Be8Te7S in F-43m
functional: ML-r2SCAN+rVV10
energy spacing of the two uppermost valence bands: 0.000 eV

Fr2HfCl4F2 in P-1
functional: ML-r2SCAN+U
net magnetization: 0.000 μB/atom

BaRu2Ge2 in P63/mcm
functional: ML-r²SCAN
degree of spin polarization of the current: 8 %

Ba3MgSb2O9 in P-3m1
functional: ML-r²SCAN
largest phonon band gap: 33 cm-1

Be3Zn9Po2Te9S in R3m
functional: ML-r2SCAN+rVV10 shifted to the HSE06 gap
birefringence value (Δn) at λ = 589 nm: 0.084

In0.3125Al0.6875As0.3125Sb0.6875/Al0.5625Ga0.4375Sb on InAs(001)
functional: ML-HSE06 + spin-orbit coupling
estimated band gap of the first layer: 1.31 eV

intermetallic Ca2MgAu2 in P4/mbm
functional: ML-r²SCAN
spectral width of the indefinite-permittivity range: 0.000 eV

Tm2Mg2ScAg4Pd11 in R3
functional: ML-r²SCAN
elastic constant C33: 186 GPa

intermetallic Ta3Mn2Ga in P4/mmm
functional: ML-r²SCAN
log-log slope of magnetic moment versus volume: 5.21

intermetallic Mg6Sc3Ga21Pd2 in Pmmm
functional: ML-r²SCAN
lowest unscreened intraband plasma energy over electric-field directions: 3.07 eV

intermetallic InFe7Ni6Pd4 in P-1
functional: ML-r²SCAN
log-log slope of magnetic moment versus volume: 0.45

BaSrAg12 in I4/mmm
functional: ML-r²SCAN
longitudinal wave speed cL: 3.37 km s⁻¹